Surrogate-model predictions

According to estimated HSE06, the Cr_i defect next to Cl occupying one O site in theta-Al2O3 (remark: shallow levels aren't counted) has a thermodynamic 0/-1 level above the valence band of 6.47 eV.